Estimates for ideal, clean interfaces

When tetragonal Ba₄Sb₂O(101) covered by hexagonal holmium(0001) is calculated with estimated r2SCAN+rVV10 (remark: this method failed a lab check: work of separation), the work of separation is 1.22 J m-2.
We ran estimated r2SCAN+rVV10 on orthorhombic Fe₃Al₂Si₄(010) covered by rhombohedral nickel subsulfide (10-11) and found that its work of separation is 1.92 J m-2.
We ran estimated r2SCAN+rVV10 on the nickel(111)/scheelite-type strontium molybdate (112) interface (remark: this method failed a lab check: a work of adhesion's change between two substrates) and found that its work of separation is 0.88 J m-2.
We ran estimated r2SCAN+rVV10 on cubic SrPd₂(111) covered by hexagonal zirconium(0001) and found that its work of separation is 2.52 J m-2.
We ran estimated r2SCAN+rVV10 on I4/mmm In(110) on I4/mmm WSi2(110) and found that its work of separation is 1.76 J m-2.
When orthorhombic RbO(011) covered by cubic cadmium telluride (110) is calculated with estimated r2SCAN+rVV10, the work of separation is 0.26 J m-2.
When orthorhombic silicon diselenide (110) covered by tetragonal BaCu₂O₂(001) is calculated with estimated r2SCAN+rVV10, the work of separation is 0.66 J m-2.
When orthorhombic distrontium silicide (010) covered by orthorhombic indium(I) iodide (001) is calculated with estimated r2SCAN+rVV10, the work of separation is 1.23 J m-2.
We ran estimated r2SCAN+rVV10 on P21/c Pd7Se2(001) on R-3m B13C2(01-12) and found that its work of separation is 3.76 J m-2.
We ran estimated r2SCAN+rVV10 on cubic yttrium hexaboride (111) covered by tetragonal hafnium dihydride (101) and found that its work of separation is 2.35 J m-2.
We ran estimated r2SCAN+rVV10 on Fm-3m PtIn2(111) on P-3m1 MgBe2N2(0001) (remark: this method failed a lab check: work of separation) and found that its work of separation is 0.46 J m-2.
When face-centered cubic aluminum(111) covered by monoclinic Ir₄Si₅(001) is calculated with estimated r2SCAN+rVV10, the work of separation is 2.75 J m-2.